Estimates, from a fitted model

Columns: ML-estimated volume per atom [Å³]; ML-estimated formation enthalpy [eV/atom]
SrCa2ReO6: 13.1 -2.77
RbC2O6Br7: 24 -0.54
Sr3As3S10Br: 25 -1.00
Ga0.8B0.2N: 10.4 -0.76
CaCuSeO5: 13.1 -1.62
Li3Mg2Ga2NiH15: 9.8 -0.16
Y0.05Sm1.95O3: 15.7 -3.78
Li3Dy3Nb2P2O16: 12.0 -3.12